Crystal; Space group; Theory; 700–1350 nm absorption cross section per volume of a sphere in water in the small-particle limit [μm²/μm³]
Ca3TiPt2; I-42m; ML-DFT (r2SCAN); 6.79
HfSiSe; P4/nmm; ML-DFT (r2SCAN); 7.46
Tl2Pd3Mg2; P-1; ML-DFT (r2SCAN); 4.37
monoclinic Zr2AsTe6; No. 12; ML-r²SCAN+rVV10; 6.28